tetragonal chalcocite (Cu2S), H interstitial defect
functional: ML-hybrid DFT (HSE06)
remark: further charges may be stable
(0/-1) defect level above the top of the valence band: 1.12 eV

Si1−xGex (x = 0.8125)/Si1−xGex (x = 0.96875) heterojunction, coherently strained to (001)-oriented Si0.3125Ge0.6875
functional: ML-HSE06 + spin-orbit coupling
remark: this method failed a lab check
conduction-band edge of the second layer above that of the first layer: 0.00 eV

orthorhombic CdHgTeSe [Pmm2]
functional: ML-r2SCAN+rVV10
predicted energy gap: 0.04 eV

tetragonal VAs [I41md], As interstitial migration, path: the easiest
functional: ML-r2SCAN on a learned potential's paths
diffusion energy barrier: 0.48 eV

monoclinic Al3W2Ti4C3 [C2/c], migration of the Al vacancy, path: the easiest
functional: ML-r2SCAN on a learned potential's paths
diffusion energy barrier: 0.91 eV

Pt [Fm-3m], dilute Sr solute
functional: ML-DFT (r2SCAN)
heat of solution ΔH_sol from the pure element: -0.43 eV

monoclinic In6Zn4Ba2As5P5 [P21/c]
functional: ML-r2SCAN+rVV10
predicted energy gap: 0.55 eV

rhombohedral In4CdSb4Se [R3m], antisite In on the Cd sublattice
functional: ML-hybrid DFT (HSE06)
remark: further charges may be stable
(+1/0) defect level above the top of the valence band: 0.35 eV

orthorhombic Ce2S3 [P212121]
functional: an ML model of an optimally tuned hybrid with spin-orbit coupling
predicted energy gap: 1.91 eV

Sc3OsC [Cmcm]
functional: ML-DFT (r2SCAN)
predicted energy gap: 0.00 eV

tetragonal In9Nb3YO18 [I4mm]
functional: ML-DFT (r2SCAN)
ε∞ (r2SCAN): 5.79

cubic Ti3N4 [Fd-3m]
functional: ML-DFT (r2SCAN)
ε∞ (r2SCAN): 13.3

CaZnV2O7 [P2/c]
functional: ML-DFT (r2SCAN)
hole effective mass mp*: 4.2 m_0

orthorhombic AlTi3C3 [Pmma], (101)-oriented surface
functional: ML-r2SCAN+D4
E_surf: 2.14 J m-2

body-centered cubic Pd, isolated Mo impurity
functional: ML-DFT (r2SCAN)
heat of solution ΔH_sol from the pure element: -0.55 eV

CoAl/AlN(0001) metal-semiconductor junction
functional: ML-r2SCAN with HSE06 band edges
remark: this method failed a lab check
barrier height ΦBn: 2.61 eV